Estimates, from a fitted model

# ML-estimated static dielectric constant; ML-estimated highest zone-center phonon frequency [cm⁻¹]; ML-estimated Debye temperature [K]; ML-estimated energy gap [electronvolts]
Lu$_{0.62}$Dy$_{0.38}$VO$_4$ = 11.0 907 407 3.63
Na$_{0.08}$Li$_{3.04}$PO$_4$ = 6.1 1141 652 7.96
Ti$_{0.9}$Mn$_{0.1}$Br = 10.8 321 220 0.90
CaTi$_2$BaO$_6$ = 594 736 497 3.43
PbTi$_{0.87}$Hf$_{0.13}$O$_3$ = 118 776 306 3.74
LiCdP3O9 = 7.1 1261 449 6.32
Cr$_4$H$_8$N$_2$O$_{13}$ = 6.6 2864 470 2.85
Mg$_{1.8}$Ti$_{0.54}$Fe$_{0.22}$Si$_{0.46}$O$_4$ = 11.4 889 697 2.62